Predictions of a model fitted to DFT for real and hypothetical materials.

With ML-DFT-r2SCAN, we obtain for Cu2Hf2LaB2N3 (space group I4/mmm, #139) an absorptive part of the interband relative permittivity at 0.5 eV of 22.7.

Calculations on MgNp2CdPt4 intermetallic (space group R3m, #160) with ML-DFT-r2SCAN yield an absorptive part of the interband relative permittivity at 0.5 eV of 76.

Calculations on the nickel zinc silicide Ni2ZnSi4 (space group R-3m, #166) with ML-DFT-r2SCAN yield an absorptive part of the interband relative permittivity at 0.5 eV of 27.6.

Calculations on Ca8Mg9Ga2Ag13 intermetallic (space group C2/m, #12) with ML-DFT-r2SCAN yield an absorptive part of the interband relative permittivity at 0.5 eV of 128.

With ML-r²SCAN+rVV10, we obtain for BaPtLa intermetallic (space group P63/mmc, #194) an absorptive part of the interband relative permittivity at 0.5 eV of 46.

With ML-DFT-r2SCAN, we obtain for MgAuGa2Al (space group Imm2) an absorptive part of the interband relative permittivity at 0.5 eV of 46.

With ML-DFT-r2SCAN, we obtain for BaAuIn2Ti intermetallic (space group Imm2, #44) an absorptive part of the interband relative permittivity at 0.5 eV of 43.4.

With ML-r²SCAN+rVV10, we obtain for Eu2SiSn (space group R-3m, #166) an absorptive part of the interband relative permittivity at 0.5 eV of 35.6.